cubic Sc2Si2O7 (space group Fd-3m, No. 227), interstitial Mo atom (Mo_i) by an ML model of the study of a defect (r2SCAN, against HSE06's band edges) (remark: further charges may be stable) -> defect formation energy at mid-gap under the most favorable growth conditions 5.24 eV
GaN/Mg0.1875Zn0.8125O on GaN(0001) by ML-HSE06 with spin–orbit coupling (remark: this method failed a lab check) -> valence-band edge of GaN above that of Mg0.1875Zn0.8125O 0.06 eV
amorphous Ge31Sn27Se42 by ML-r2SCAN+rVV10 (remark: a learned potential made the glass) -> formation energy E_f -0.15 eV atom⁻¹
hexagonal PdSrSb (10-10) surface (space group P6_3/mmc, No. 194) by ML-r2SCAN+rVV10 -> WF 3.91 eV